According to ML-r2SCAN meta-GGA, the Co–Ba antisite pair in CoCe2BaS5 [I4/mcm] (charge: 0) has an energy cost of swapping two nearby atoms of 3.62 eV.